Machine-learning estimates, not calculations

| compound | symmetry | system | functional | result |
|---|---|---|---|---|
| InP | F-43m | interstitial Pd diffusion, zinc-blende, charge +1 | surrogate r2SCAN | hopping barrier for long-range diffusion 0.47 eV |
| BAs | F-43m | interstitial hafnium diffusion, zinc-blende, charge 0 | estimated r2SCAN | migration barrier 2.64 eV |
| Sc2O3 | - | Fe_Sc–V_Sc complex in the -4 charge state, bixbyite | surrogate r2SCAN | kinetic barrier to long-range diffusion 2.13 eV |
| bixbyite In2O3 | - | N_O bound to a nearest-neighbour O vacancy with charge -1 | surrogate r2SCAN | long-range migration barrier 2.33 eV |
| ZrO2 | P42/nmc | Zn_int(+2), tetragonal | estimated HSE06 | energy barrier for diffusion (excluding formation) 1.73 eV |
| Si | Fd-3m | Zn migration by the vacancy mechanism, diamond-cubic, on Si's site, paired with a vacancy of Si, charge 0 | ML-predicted r2SCAN | diffusion barrier 1.36 eV |
| GaAs | F-43m | migration of interstitial Fe, zinc-blende, charge 0 | ML-estimated r2SCAN | migration barrier 0.55 eV |
| GaSb | F-43m | interstitial C carrying total charge -2, zinc-blende | surrogate r2SCAN | migration barrier 0.83 eV |